ML estimates for possibly hypothetical materials (not simulated directly)

ML-r²SCAN+rVV10 run on AlAs2Ga in P-4m2, (112) face, from the bulk band edges finished: ionization potential = 5.39 eV
ML-HSE06 hybrid DFT run on N3NbZr in P21/c finished: predicted band-gap energy = 1.75 eV
ML-r²SCAN+rVV10 run on cubic indium phosphide (110) with a hexagonal carbon(0001) overlayer (remark: this method failed a lab check) finished: work per unit area to separate the interface into two free surfaces = 0.23 J/m²
ML-r²SCAN+rVV10 run on silver(001) coating on dinickel boride (112) (remark: this method failed a lab check) finished: reversible work per unit area to separate the interface into two free surfaces = 2.64 J/m²